ML-r2SCAN+rVV10 predicts that amorphous Ta64La27Hf9 oxide (remark: a learned potential made the glass) has a formation energy of -3.32 eV/atom. ML-r2SCAN gives a neutral nickel vacancy in Ni3Y (#156) (at the Ni-rich extreme) a formation energy of 0.76 eV. ML-r2SCAN+rVV10 with HSE06 band edges gives Te on P's site in Sr3P4 (Fdd2) (remark: further charges may be stable) a transition level above valence band (0/-1) of 1.01 eV. ML-r2SCAN with HSE06's shift gives 58CaO–27GeO2–15WO3 glass (mol%) (remark: a learned potential made the glass; this method failed a lab check) an estimated Tauc gap of 4.70 eV. ML-r2SCAN predicts that Si0.61B0.39O0.865N0.627 glass (remark: a learned potential made the glass) has a static dielectric constant of 4.95. ML-r2SCAN with HSE06's shift predicts that 55SiO2–45TiO2 glass (mol%) (remark: a learned potential made the glass; this method failed a lab check) has an estimated Tauc gap of 4.59 eV. ML-r2SCAN with HSE06 band edges gives hafnium replacing antimony in Y3SbO7 (#14) (defect formation energy minimized over growth conditions) (remark: further charges may be stable) a formation energy with Fermi level in mid gap of -0.40 eV. ML-r2SCAN+rVV10 gives δ-MoN-structured MoN(10−10) covered by Y(0001) (remark: this method failed a lab check) a work of separation of 3.43 J/m².